Formula  Symmetry  Case  Theory  Remark  Charge-state transition level (0/-1) referenced to the VBM [eV]
rhombohedral ScSe3Si  R-3, rhombohedral  Sb_{Se} center  ML-hybrid DFT (HSE06)  further charges may be stable  1.35